# Predictions of a model fitted to DFT for known or invented materials (not calculations)

ML-r2SCAN+rVV10 gives cubic O1 Sb1 Sc3 in Pm-3m a total magnetic moment per atom of 0.03 μB per atom. ML-r²SCAN gives monoclinic Fe6 Ge1 Ir6 Ti1 in C2/m a total magnetic moment per atom of 1.50 μB per atom. ML-r²SCAN gives tetragonal Al1 Co3 Nb2 in P4/mmm a total magnetic moment per atom of 0.64 μB per atom. ML-r²SCAN gives MgCdBe2S4 in I-4 a total magnetic moment per atom of 0.00 μB per atom.